Surrogate-model predictions

1. BaHBr (001)/BeO$_{2}$H$_{2}$ (001) junction: ML-estimated r²SCAN+rVV10 work of separation 0.6 J/m2
2. TaIrTe$_{4}$ (001)/K (111) junction: ML-estimated r²SCAN+rVV10 work of separation 0.77 J/m2
3. FeNi$_{3}$ (110)/CuAu (110) junction: ML-estimated r²SCAN+rVV10 work of separation 3.22 J/m2
4. Pnma SrNbO3(101) on Fm-3m NaCl(100): ML-estimated r²SCAN+rVV10 (remark: this method failed a lab check: work of separation) work of separation 1.09 J/m2
5. Cmcm ZrGe2(001) on P-4m2 InGaSb2(100) [zincblende (110)]: ML-estimated r²SCAN+rVV10 (remark: this method failed a lab check: work of separation) work of separation 0.93 J/m2
6. YAg (110)/FeNi$_{3}$ (111) junction: ML-estimated r²SCAN+rVV10 work of separation 3.38 J/m2
7. Zn (10$\bar{1}$0)/SrN$_{6}$ (011) junction: ML-estimated r²SCAN+rVV10 (remark: this method failed a lab check: work of separation) work of separation 0.37 J/m2
8. tetragonal ZrO$_{2}$ (101)/Ge$_{2}$As$_{2}$Te$_{5}$ (0001) junction: ML-estimated r²SCAN+rVV10 work of separation 0.33 J/m2
9. NdSb (100)/YInO$_{3}$ (10$\bar{1}$0) junction: ML-estimated r²SCAN+rVV10 (remark: this method failed a lab check: work of separation) work of separation 1.45 J/m2
10. film of Ce (001) on LiYF$_{4}$ (112) (scheelite structure): ML-estimated r²SCAN+rVV10 (remark: this method failed a lab check: a work of adhesion's change between two substrates) work of separation 0.79 J/m2
11. Nb (111)/CdSiAs$_{2}$ (110) junction: ML-estimated r²SCAN+rVV10 (remark: this method failed a lab check: work of separation) work of separation 3.15 J/m2
12. PdSb$_{2}$ (110)/CoSi$_{2}$ (110) junction: ML-estimated r²SCAN+rVV10 work of separation 2.45 J/m2
13. Pmc21 AlGaN2(010) [wurtzite (10-10)] on P212121 ZnO2H2(001): ML-estimated r²SCAN+rVV10 work of separation 1.89 J/m2
14. CaZn$_{2}$P$_{2}$ (0001)/CaO (100) junction: ML-estimated r²SCAN+rVV10 work of separation 0.97 J/m2
15. Ir$_{3}$Si (001)/Sr$_{2}$ZnN$_{2}$ (001) junction: ML-estimated r²SCAN+rVV10 (remark: this method failed a lab check: work of separation) work of separation 2.3 J/m2
16. P6/mmm YCo5(11-21) on Fd-3m LuRh2(111): ML-estimated r²SCAN+rVV10 work of separation 3.78 J/m2